| Formula | Functional | Remark | Result |
|---|---|---|---|
| MgSe/Al0.625Ga0.375As0.25Sb0.75 on MgSe(110) | ML-HSE06 + spin-orbit coupling | this method failed a lab check | conduction-band edge of Al0.625Ga0.375As0.25Sb0.75 above that of MgSe 0.13 eV |
| ZnTe/In0.625Al0.125Ga0.25As on In0.375Al0.625As(001) | ML-HSE06 + spin-orbit coupling | this method failed a lab check | conduction-band edge of In0.625Al0.125Ga0.25As above that of ZnTe -1.30 eV |
| InxAl1−xAs (x = 0.9375)/InxGa1−xSb (x = 0.0625) on GaSb(001) | ML-HSE06 + spin-orbit coupling | this method failed a lab check | conduction-band edge of In0.0625Ga0.9375Sb above that of In0.9375Al0.0625As 0.75 eV |
| AlAs0.5P0.5/AlP0.8125Sb0.1875 on GaP(001) | ML-HSE06 + spin-orbit coupling | this method failed a lab check | conduction-band edge of AlP0.8125Sb0.1875 above that of AlAs0.5P0.5 -0.09 eV |
| GaP1−xSbx (x = 0.375)/HgxMg1−xSe (x = 0.125) on InP(001) | ML-HSE06 + spin-orbit coupling | this method failed a lab check | conduction-band edge of Hg0.125Mg0.875Se above that of GaP0.625Sb0.375 -0.05 eV |
| ZnS1−xTex (x = 0.75)/MgS on In0.375Al0.625As(001) | ML-HSE06 + spin-orbit coupling | this method failed a lab check | conduction-band edge of MgS above that of ZnS0.25Te0.75 0.21 eV |
| InxGa1−xAs (x = 0.1875)/In0.1875Al0.0625Ga0.75As on GaAs(001) | ML-HSE06 + spin-orbit coupling | this method failed a lab check | conduction-band edge of In0.1875Al0.0625Ga0.75As above that of In0.1875Ga0.8125As 0.06 eV |
| In0.8125Ga0.1875As0.3125P0.6875/InxAl1−xP (x = 0.8125) on InP(001) | ML-HSE06 + spin-orbit coupling | this method failed a lab check | conduction-band edge of In0.8125Al0.1875P above that of In0.8125Ga0.1875As0.3125P0.6875 0.36 eV |
| In0.1875Al0.125Ga0.6875As/AlxGa1−xAs (x = 0.625) on GaAs(001) | ML-HSE06 + spin-orbit coupling | this method failed a lab check | conduction-band edge of Al0.625Ga0.375As above that of In0.1875Al0.125Ga0.6875As 0.37 eV |
| Al0.375Ga0.625P/InAs0.625P0.375 on AlAs(001) | ML-HSE06 + spin-orbit coupling | this method failed a lab check | conduction-band edge of InAs0.625P0.375 above that of Al0.375Ga0.625P -0.40 eV |
| GaAs1−xSbx (x = 0.5625)/AlAs1−xPx (x = 0.75) on InP(001) | ML-HSE06 + spin-orbit coupling | this method failed a lab check | conduction-band edge of AlAs0.25P0.75 above that of GaAs0.4375Sb0.5625 -0.23 eV |
| Zn0.5Mg0.5S0.5Se0.5/In0.1875Al0.8125P on GaAs(001) | ML-HSE06 + spin-orbit coupling | this method failed a lab check | conduction-band edge of In0.1875Al0.8125P above that of Zn0.5Mg0.5S0.5Se0.5 -0.30 eV |
| InxAl1−xSb (x = 0.25)/AlAs1−xSbx (x = 0.875) on InAs(001) | ML-HSE06 + spin-orbit coupling | this method failed a lab check | conduction-band edge of AlAs0.125Sb0.875 above that of In0.25Al0.75Sb -0.02 eV |
| HgSe/Hg0.3125Cd0.1875Mg0.5Se on ZnTe(001) | ML-HSE06 + spin-orbit coupling | this method failed a lab check | conduction-band edge of Hg0.3125Cd0.1875Mg0.5Se above that of HgSe 0.99 eV |
| Si1−xGex (x = 0.5)/HgxCd1−xSe (x = 0.25) on Si(001) | ML-HSE06 + spin-orbit coupling | this method failed a lab check | conduction-band edge of Hg0.25Cd0.75Se above that of Si0.5Ge0.5 -0.66 eV |
| Si0.6875Ge0.25Sn0.0625/Al0.3125Ga0.6875As0.75Sb0.25 on Si0.03Ge0.97(001) | ML-HSE06 + spin-orbit coupling | this method failed a lab check | conduction-band edge of Al0.3125Ga0.6875As0.75Sb0.25 above that of Si0.6875Ge0.25Sn0.0625 0.58 eV |